{"formula": "orthorhombic CsAlSi3H8", "sg": "Pna2_1, orthorhombic", "xc": "ML-r2SCAN shifted to the HSE06 gap", "absorption threshold for vertical transitions at α = 10 μm⁻¹ [eV]": 3.85}
{"formula": "orthorhombic Sr2As2S5", "sg": "Pca2_1, orthorhombic", "xc": "ML-r2SCAN+rVV10 shifted to the HSE06 gap", "absorption threshold for vertical transitions at α = 10 μm⁻¹ [eV]": 2.67}